A fitted model's guesses for possibly hypothetical materials (not calculations).

* rhombohedral TiNb3O6 (No. 148), substitutional nitrogen impurity at the oxygen site: ML-r2SCAN with HSE06 band edges (remark: further charges may be stable) E(-/0) - E_VBM 0.3 eV
* orthorhombic Ba2MgBiSb (No. 36), substitutional germanium impurity at the bismuth site: ML-r2SCAN+rVV10 with HSE06 band edges (remark: further charges may be stable) E(-/0) - E_VBM 0.3 eV
* orthorhombic InAgSnHg2S6 (No. 31), silver monovacancy: ML-DD-RSH-CAM (remark: further charges may be stable) E(-/0) - E_VBM 0.3 eV
* orthorhombic Ho4GaSbS9 (No. 41), antimony on the gallium site: ML-r2SCAN with HSE06 band edges (remark: further charges may be stable; 4f levels left out) E(-/0) - E_VBM 2.3 eV
* monoclinic Nd2(CN2)3 (No. 12), substitutional cobalt impurity at the neodymium site: ML-r2SCAN with HSE06 band edges (remark: further charges may be stable; 4f levels left out) E(-/0) - E_VBM 1.5 eV
* monoclinic Ra5SnTe6 (No. 12), tellurium on the tin site: ML-r2SCAN+rVV10 with HSE06 band edges (remark: further charges may be stable) E(-/0) - E_VBM 1.3 eV
* SrSiN2 (Pbca), interstitial N: ML-hybrid DFT (HSE06) (remark: further charges may be stable) E(-/0) - E_VBM 1.9 eV
* monoclinic NbS3 (No. 14), hydrogen interstitial defect: ML-r2SCAN+rVV10 with HSE06 band edges (remark: further charges may be stable) E(-/0) - E_VBM 0.7 eV